A fitted model's guesses for known or invented materials:

Calculations on In0.1875Ga0.8125As0.625P0.375/In0.25Ga0.75P on Ge(110) with ML-HSE06+SOC (remark: this method failed a lab check) yield a band offset CBM(second layer) − CBM(first layer) of 0.20 eV.

With ML-HSE06+SOC, we obtain for the interface of Ga0.25Al0.75P with Al0.625In0.375P (substrate: AlP(001)) (remark: this method failed a lab check) a band offset CBM(second layer) − CBM(first layer) of -0.01 eV.

With ML-HSE06+SOC, we obtain for the interface of ZnO with Al0.875In0.125N (substrate: Mg0.0625Zn0.9375O(0001)) (remark: this method failed a lab check) a band offset CBM(second layer) − CBM(first layer) of 1.02 eV.

Calculations on the interface of Mg0.3125Cd0.6875Se with In0.25Al0.75As0.5625Sb0.4375 (substrate: GaSb(001)) with ML-HSE06+SOC (remark: this method failed a lab check) yield a band offset CBM(second layer) − CBM(first layer) of 0.68 eV.

Calculations on the interface of GaP0.125As0.875 with In0.5Al0.5As0.5625P0.4375 (substrate: In0.125Ga0.875As(001)) with ML-HSE06+SOC (remark: this method failed a lab check) yield a band offset CBM(second layer) − CBM(first layer) of 0.27 eV.

Calculations on the interface of Ge0.53125Si0.46875 with Si0.375Ge0.59375Sn0.03125 (substrate: Si0.75Ge0.25(001)) with ML-HSE06+SOC (remark: this method failed a lab check) yield a band offset CBM(second layer) − CBM(first layer) of 0.01 eV.

With ML-HSE06+SOC, we obtain for the interface of Al0.25In0.75As with MgTe0.1875S0.8125 (substrate: InP(001)) (remark: this method failed a lab check) a band offset CBM(second layer) − CBM(first layer) of 0.95 eV.

With ML-HSE06+SOC, we obtain for the interface of InAs with Ga0.8125Al0.1875Sb (substrate: InAs(110)) (remark: this method failed a lab check) a band offset CBM(second layer) − CBM(first layer) of 1.09 eV.

With ML-HSE06+SOC, we obtain for the interface of In0.375Ga0.625As0.875Sb0.125 with Al0.5625In0.4375As (substrate: InP(001)) (remark: this method failed a lab check) a band offset CBM(second layer) − CBM(first layer) of 0.57 eV.

With ML-HSE06+SOC, we obtain for the interface of Zn0.875Hg0.125Te with GaSb (substrate: InAs(001)) (remark: this method failed a lab check) a band offset CBM(second layer) − CBM(first layer) of -0.37 eV.

With ML-HSE06+SOC, we obtain for the interface of Ge with Zn0.25Cd0.625Mg0.125S (substrate: GaAs(110)) (remark: this method failed a lab check) a band offset CBM(second layer) − CBM(first layer) of -0.26 eV.

With ML-HSE06+SOC, we obtain for Si0.75Ge0.25/Zn0.9375Mg0.0625S0.75Te0.25 on Si0.125Ge0.875(110) (remark: this method failed a lab check) a band offset CBM(second layer) − CBM(first layer) of 0.27 eV.

Calculations on the interface of Ga0.625In0.375N with AlN (substrate: GaN(0001)) with ML-HSE06+SOC (remark: this method failed a lab check) yield a band offset CBM(second layer) − CBM(first layer) of 1.72 eV.

Calculations on the interface of Ga0.5In0.5As with In0.25Al0.5Ga0.25Sb (substrate: GaSb(001)) with ML-HSE06+SOC (remark: this method failed a lab check) yield a band offset CBM(second layer) − CBM(first layer) of 1.25 eV.

Calculations on In0.5625Ga0.4375As/AlAs0.125Sb0.875 on InP(001) with ML-HSE06+SOC (remark: this method failed a lab check) yield a band offset CBM(second layer) − CBM(first layer) of 0.90 eV.

Calculations on the interface of Ga0.6875In0.3125N with Ga0.875Al0.125N (substrate: Al0.5Ga0.5N(10−10)) with ML-HSE06+SOC (remark: this method failed a lab check) yield a band offset CBM(second layer) − CBM(first layer) of 0.94 eV.

With ML-HSE06+SOC, we obtain for the interface of GaSb0.625As0.375 with Ga0.875Al0.125Sb (substrate: Zn0.5Cd0.3125Mg0.1875Te(001)) (remark: this method failed a lab check) a band offset CBM(second layer) − CBM(first layer) of 0.44 eV.

Calculations on the interface of In0.25Al0.125Ga0.625As with GaSb0.8125As0.1875 (substrate: GaAs(001)) with ML-HSE06+SOC (remark: this method failed a lab check) yield a band offset CBM(second layer) − CBM(first layer) of 0.29 eV.

With ML-HSE06+SOC, we obtain for In0.625Ga0.375As/MgS on GaAs(110) (remark: this method failed a lab check) a band offset CBM(second layer) − CBM(first layer) of 0.99 eV.

With ML-HSE06+SOC, we obtain for the interface of Zn0.125Mg0.875S0.5Se0.5 with AlP0.25As0.75 (substrate: GaAs(001)) (remark: this method failed a lab check) a band offset CBM(second layer) − CBM(first layer) of -0.20 eV.

With ML-HSE06+SOC, we obtain for the interface of Cd0.0625Zn0.9375Se with InP (substrate: AlAs0.9375Sb0.0625(110)) (remark: this method failed a lab check) a band offset CBM(second layer) − CBM(first layer) of -0.13 eV.

With ML-HSE06+SOC, we obtain for the interface of Al0.8125In0.1875As with Ga0.4375Al0.5625As (substrate: GaAs(110)) (remark: this method failed a lab check) a band offset CBM(second layer) − CBM(first layer) of 0.23 eV.

Calculations on the interface of Ga0.0625Al0.9375As with InP (substrate: GaAs(001)) with ML-HSE06+SOC (remark: this method failed a lab check) yield a band offset CBM(second layer) − CBM(first layer) of -0.33 eV.

Calculations on the interface of GaSb0.5P0.5 with AlAs (substrate: AlAs(001)) with ML-HSE06+SOC (remark: this method failed a lab check) yield a band offset CBM(second layer) − CBM(first layer) of -0.29 eV.